Estimates for ideal, clean interfaces

CuZn(110) on top of CaO(110) by ML-predicted r2SCAN+rVV10 (remark: this method failed a lab check: a work of adhesion's change between two substrates) → interfacial cleavage energy 1.4 J/m2
TiAl₃(101) grown on MgF₂(101) by ML-predicted r2SCAN+rVV10 (remark: this method failed a lab check: work of separation) → work of separation (WoS) 0.7 J/m2
Cu(111) on Mo5Si3(101) (W5Si3 structure) by ML-predicted r2SCAN+rVV10 (remark: this method has passed no lab check, and failed one on pairs that react) → interfacial cleavage energy 3.4 J/m2
Hf₂Ge(112) grown on AcH₂(111) by ML-predicted r2SCAN+rVV10 → work of separation (WoS) 1.9 J/m2
Fm-3m Al(110) on P63/mmc PdTe(10-11) by ML-predicted r2SCAN+rVV10 → work of separation (WoS) 2.3 J/m2
Hf₃Te₂(001) grown on B₆O(101̄1) by ML-predicted r2SCAN+rVV10 (remark: this method failed a lab check: work of separation) → work of separation (WoS) 0.7 J/m2
NbTe₂(101̄) grown on Pt₂Si(101) by ML-predicted r2SCAN+rVV10 → work of separation (WoS) 1 J/m2
PdAs₂(110) grown on Fe₃O₄(100) by ML-predicted r2SCAN+rVV10 → work of separation (WoS) 1.2 J/m2